Surrogate-model predictions

ML-r2SCAN+rVV10 gives a hexagonal AuSn (0001)/orthorhombic YCuS2 (001) stack (remark: this method failed a lab check: work of separation) a separation work of 0.58 J/m^2.
ML-r2SCAN+rVV10 gives a trigonal NiTe2 (0001)/cubic PrPt2 (100) stack a separation work of 1.78 J/m^2.
ML-r2SCAN+rVV10 gives P63/mmc AuSn(10-10) on Pnnm CrB4(100) a separation work of 2.87 J/m^2.
ML-r2SCAN+rVV10 gives a trigonal Ta2C (10-10)/cubic ZrC (100) stack a separation work of 3.6 J/m^2.
ML-r2SCAN+rVV10 gives a cubic NdPt2 (100)/cubic ScAl3 (100) stack a separation work of 3.23 J/m^2.
ML-r2SCAN+rVV10 gives a cubic NiSi2 (110)/tetragonal Hf2Ge (112) stack a separation work of 3.2 J/m^2.
ML-r2SCAN+rVV10 gives P63/mmc Ti3AlC2(0001) on Pm-3n Nb3Au(100) a separation work of 4.33 J/m^2.
ML-r2SCAN+rVV10 gives Co(0001) on YPO4(100) (zircon structure) (remark: this method failed a lab check: a work of adhesion's change between two substrates) an ideal work of separation (W_sep) of 0.82 J/m^2.
ML-r2SCAN+rVV10 predicts that a cubic Cu3Au (111)/orthorhombic BaCO3 (100) stack (remark: this method failed a lab check: work of separation) has a separation work of 0.71 J/m^2.
ML-r2SCAN+rVV10 gives Pd (001) on a ZrC (001) (rock salt structure) substrate (remark: this method has passed no lab check, and failed one on pairs that react) an ideal work of separation (W_sep) of 3.25 J/m^2.
ML-r2SCAN+rVV10 gives a cubic K2Pt (110)/rhombohedral RbLaS2 (0001) stack a separation work of 0.46 J/m^2.
ML-r2SCAN+rVV10 predicts that an orthorhombic SnS (100)/trigonal Ac2O3 (0001) stack has a separation work of 0.62 J/m^2.